ML estimates (not calculations)

ML-DFT (PBEsol) gives Zr6Al4Zn7Tc2 in Imma a phonon-limited resistivity at 300 K of 101 μΩ cm.

ML-PBEsol with spin–orbit coupling predicts that CaMg8Rh4 in I4/mmm has a phonon-limited resistivity at 300 K of 16.0 μΩ cm.

ML-PBEsol with spin–orbit coupling predicts that LuCdMg2 in P4/nmm has a phonon-limited resistivity at 300 K of 14.8 μΩ cm.

ML-DFT (r2SCAN) gives Sr2Mg3Zn5GaAg4 in Pm a phonon-limited resistivity at 300 K of 21.6 μΩ cm.

ML-DFT (PBEsol) gives Ru3P4 in C2/c a phonon-limited resistivity at 300 K of 53 μΩ cm.

ML-DFT (r2SCAN) gives Ni3Co2Si2 in R-3 a phonon-limited resistivity at 300 K of 25.2 μΩ cm.

ML-PBEsol with spin–orbit coupling predicts that Ti2GeSe3 in P-3m1 has a phonon-limited resistivity at 300 K of 69 μΩ cm.

ML-DFT (PBEsol) gives NiCa in R-3m a phonon-limited resistivity at 300 K of 13.6 μΩ cm.

ML-DFT (PBEsol) gives Zr3Sc2IrS3 in Fm-3m a phonon-limited resistivity at 300 K of 81 μΩ cm.

ML-PBEsol with spin–orbit coupling gives CaAuSn in I4/mmm a phonon-limited resistivity at 300 K of 28.4 μΩ cm.

ML-PBEsol with spin–orbit coupling gives PtCu in R-3m a phonon-limited resistivity at 300 K of 4.06 μΩ cm.

ML-PBEsol with spin–orbit coupling predicts that LiZr5Ti9 in C2 has a phonon-limited resistivity at 300 K of 159 μΩ cm.

ML-DFT (r2SCAN) predicts that La8As3Te4S in Pm has a phonon-limited resistivity at 300 K of 42.0 μΩ cm.

ML-DFT (r2SCAN) gives Nb7B4C4 in R-3m a phonon-limited resistivity at 300 K of 30.1 μΩ cm.

ML-DFT (r2SCAN) gives La2MgTi2 in P4/mbm a phonon-limited resistivity at 300 K of 160 μΩ cm.

ML-PBEsol with spin–orbit coupling gives ThNi2I2 in P-6 a phonon-limited resistivity at 300 K of 100 μΩ cm.